Surrogate-model predictions

[ML-estimated r2SCAN+rVV10] Fm-3m Pd(110) on C2/m In2Ge2O7(010) (remark: this method failed a lab check: work of separation): work of interfacial separation = 1.63 J/m^2
[ML-estimated r2SCAN+rVV10] cubic LaSb(100) on a rhombohedral YOF(0001) substrate (remark: this method failed a lab check: work of separation): work of interfacial separation = 0.43 J/m^2
[ML-estimated r2SCAN+rVV10] hexagonal MoP(10-11) on an orthorhombic CuSe2(001) substrate: work of interfacial separation = 2.26 J/m^2
[ML-estimated r2SCAN+rVV10] Fm-3m GeTe(100) on Pm-3m CsPbBr3(100): work of interfacial separation = 0.41 J/m^2
[ML-estimated r2SCAN+rVV10] interface between Sb(0001) and C-terminated Ti3AlC(001) (antiperovskite structure) (remark: this method has passed no lab check, and failed one on pairs that react): work of separation (WoS) = 1.2 J/m^2
[ML-estimated r2SCAN+rVV10] hexagonal YSi2(11-20) on an orthorhombic SrCaGe(001) substrate (remark: this method failed a lab check: work of separation): work of interfacial separation = 1.17 J/m^2
[ML-estimated r2SCAN+rVV10] rhombohedral Y2C(0001) on a rhombohedral Ba3V2O8(0001) substrate (remark: this method failed a lab check: work of separation): work of interfacial separation = 0.6 J/m^2
[ML-estimated r2SCAN+rVV10] Pnma ThSe2(100) on Fm-3m KBr(100): work of interfacial separation = 0.18 J/m^2
[ML-estimated r2SCAN+rVV10] hexagonal Ru(0001) on a hexagonal Cd(0001) substrate: work of interfacial separation = 2.56 J/m^2
[ML-estimated r2SCAN+rVV10] cubic La(111) on a tetragonal FePt(001) substrate: work of interfacial separation = 3.76 J/m^2
[ML-estimated r2SCAN+rVV10] monoclinic MgGeO3(110) on a monoclinic Ba2ZnO3(001) substrate: work of interfacial separation = 1.34 J/m^2
[ML-estimated r2SCAN+rVV10] tetragonal In(110) on a hexagonal Sc5Si3(0001) substrate: work of interfacial separation = 2.16 J/m^2